Machine-learning estimates, not calculations

{"formula": "4H-SiC", "case": "Fe incorporated on the C sublattice neighboring Cl incorporated on the C sublattice (Fe_C–Cl_C)", "xc": "ML-predicted DFT-HSE06", "remark": "shallow levels aren't counted", "transition level ε(−1/0) measured from the VBM [eV]": 2.74}
{"formula": "hafnium zirconium oxide (HfZrO4)", "sg": "Pc", "case": "Ta incorporated on the Zr sublattice neighboring Mg incorporated on the Hf sublattice (Ta_Zr–Mg_Hf), modeled as an ordered alloy", "xc": "estimated DFT-HSE06", "remark": "shallow levels aren't counted", "transition level ε(−3/−2) measured from the VBM [eV]": 5.4}
{"formula": "C-type Sc2O3", "case": "Sn incorporated on the Sc sublattice neighboring N incorporated on the O sublattice (Sn_Sc–N_O)", "xc": "surrogate DFT-HSE06", "remark": "shallow levels aren't counted", "transition level ε(+2/+3) measured from the VBM [eV]": 1.45}
{"formula": "wurtzite GaN", "sg": "P6_3mc", "case": "interstitial Ga neighboring Zr incorporated on the Ga sublattice (Ga_i–Zr_Ga)", "xc": "ML-predicted DFT-HSE06", "remark": "shallow levels aren't counted", "transition level ε(0/+1) measured from the VBM [eV]": 2.83}
{"formula": "2H-MoS2", "case": "Cu interstitial neighboring F incorporated on the S sublattice (Cu_i–F_S)", "xc": "surrogate DFT-HSE06", "remark": "shallow levels aren't counted", "transition level ε(0/+1) measured from the VBM [eV]": 0.48}
{"formula": "zinc-blende GaP", "sg": "F-43m", "case": "Cd on Ga's site next to Mn on Ga's site", "xc": "estimated DFT-HSE06", "remark": "shallow levels aren't counted", "transition level ε(−1/0) measured from the VBM [eV]": 0.07}
{"formula": "zinc-blende GaAs", "sg": "F-43m", "case": "Ca incorporated on the Ga sublattice neighboring Ca incorporated on the Ga sublattice (Ca_Ga–Ca_Ga)", "xc": "ML-predicted DFT-HSE06", "remark": "shallow levels aren't counted", "transition level ε(−2/−1) measured from the VBM [eV]": 0.3}
{"formula": "monoclinic Ga2O3", "case": "Zn incorporated on the Ga sublattice neighboring Ge incorporated on the Ga sublattice (Zn_Ga–Ge_Ga)", "xc": "ML-estimated DFT-HSE06", "remark": "shallow levels aren't counted", "transition level ε(0/+1) measured from the VBM [eV]": 0.61}
{"formula": "theta-Al2O3", "case": "Fe incorporated on the Al sublattice neighboring C incorporated on the O sublattice (Fe_Al–C_O)", "xc": "estimated DFT-HSE06", "remark": "shallow levels aren't counted", "transition level ε(+2/+3) measured from the VBM [eV]": 2.01}
{"formula": "wurtzite ZnO", "sg": "P6_3mc", "case": "Nb incorporated on the Zn sublattice neighboring Cu incorporated on the Zn sublattice (Nb_Zn–Cu_Zn)", "xc": "ML-DFT-HSE06", "remark": "shallow levels aren't counted", "transition level ε(+2/+3) measured from the VBM [eV]": 1.24}
{"formula": "zinc-blende ZnSe", "sg": "F-43m", "case": "C on Zn's site next to Cl on Se's site", "xc": "estimated DFT-HSE06", "remark": "shallow levels aren't counted", "transition level ε(−1/+1) measured from the VBM [eV]": 1.78}
{"formula": "wurtzite AlN", "case": "Lu incorporated on the Al sublattice neighboring Hf incorporated on the Al sublattice (Lu_Al–Hf_Al)", "xc": "ML-estimated DFT-HSE06", "remark": "shallow levels aren't counted", "transition level ε(−1/0) measured from the VBM [eV]": 5.15}
{"formula": "hafnium oxide (HfO2)", "sg": "Pca2_1", "case": "O vacancy neighboring Ag incorporated on the Hf sublattice (V_O–Ag_Hf)", "xc": "estimated DFT-HSE06", "remark": "shallow levels aren't counted", "transition level ε(−5/−4) measured from the VBM [eV]": 5.81}
{"formula": "zinc-blende BAs", "case": "Ag incorporated on the B sublattice neighboring Ag incorporated on the B sublattice (Ag_B–Ag_B)", "xc": "surrogate DFT-HSE06", "remark": "shallow levels aren't counted", "transition level ε(−3/−2) measured from the VBM [eV]": 1.69}
{"formula": "zinc-blende InP", "sg": "F-43m", "case": "In vacancy neighboring As incorporated on the P sublattice (V_In–As_P)", "xc": "surrogate DFT-HSE06", "remark": "shallow levels aren't counted", "transition level ε(−3/−2) measured from the VBM [eV]": 1.14}
{"formula": "cassiterite (SnO2)", "case": "Cr interstitial neighboring an O vacancy (Cr_i–V_O)", "xc": "ML-predicted DFT-HSE06", "remark": "shallow levels aren't counted", "transition level ε(0/+1) measured from the VBM [eV]": 2.78}
{"formula": "rutile (TiO2)", "case": "W incorporated on the Ti sublattice neighboring Mg incorporated on the Ti sublattice (W_Ti–Mg_Ti)", "xc": "surrogate DFT-HSE06", "remark": "shallow levels aren't counted", "transition level ε(−2/−1) measured from the VBM [eV]": 3.25}
{"formula": "α-quartz SiO2", "sg": "P3_221", "case": "H interstitial neighboring the Cu interstitial (H_i–Cu_i)", "xc": "surrogate DFT-HSE06", "remark": "shallow levels aren't counted", "transition level ε(−2/0) measured from the VBM [eV]": 7.19}
{"formula": "h-BN", "sg": "P6_3/mmc", "case": "B vacancy neighboring Se incorporated on the N sublattice (V_B–Se_N)", "xc": "surrogate DFT-HSE06", "remark": "shallow levels aren't counted", "transition level ε(−1/0) measured from the VBM [eV]": 2.83}
{"formula": "cubic Y2O3", "sg": "Ia-3", "case": "Cl on O's site next to Se on O's site", "xc": "ML-estimated DFT-HSE06", "remark": "shallow levels aren't counted", "transition level ε(+2/+3) measured from the VBM [eV]": 1.23}
{"formula": "hexagonal La2O3", "case": "Cr interstitial neighboring Mn incorporated on the La sublattice (Cr_i–Mn_La)", "xc": "surrogate DFT-HSE06", "remark": "shallow levels aren't counted", "transition level ε(+4/+5) measured from the VBM [eV]": 0.85}
{"formula": "beta-Si3N4", "sg": "P6_3/m", "case": "Zn incorporated on the Si sublattice neighboring Na incorporated on the Si sublattice (Zn_Si–Na_Si)", "xc": "estimated DFT-HSE06", "remark": "shallow levels aren't counted", "transition level ε(−5/−4) measured from the VBM [eV]": 3.57}
{"formula": "Si2N2O", "sg": "Cmc21", "case": "S on O's site next to Ti on Si's site", "xc": "ML-DFT-HSE06", "remark": "shallow levels aren't counted", "transition level ε(+2/+3) measured from the VBM [eV]": 0.39}
{"formula": "bixbyite In2O3", "case": "Co interstitial neighboring Mg incorporated on the In sublattice (Co_i–Mg_In)", "xc": "estimated DFT-HSE06", "remark": "shallow levels aren't counted", "transition level ε(0/+1) measured from the VBM [eV]": 2.52}
{"formula": "monoclinic ZrO2", "sg": "P21/c", "case": "Si on Zr's site next to interstitial Na", "xc": "ML-estimated DFT-HSE06", "remark": "shallow levels aren't counted", "transition level ε(−1/+1) measured from the VBM [eV]": 4.58}
{"formula": "zinc-blende ZnS", "sg": "F-43m", "case": "Na on Zn's site next to Se on S's site", "xc": "surrogate DFT-HSE06", "remark": "shallow levels aren't counted", "transition level ε(−1/0) measured from the VBM [eV]": 0.91}
{"formula": "C", "sg": "Fd-3m", "case": "Ca on C's site next to O on C's site", "xc": "ML-estimated DFT-HSE06", "remark": "shallow levels aren't counted", "transition level ε(+1/+2) measured from the VBM [eV]": 0.49}
{"formula": "HfSiO4", "sg": "I4_1/amd", "case": "Fe interstitial neighboring the Cl interstitial (Fe_i–Cl_i)", "xc": "ML-DFT-HSE06", "remark": "shallow levels aren't counted", "transition level ε(+3/+4) measured from the VBM [eV]": 0.92}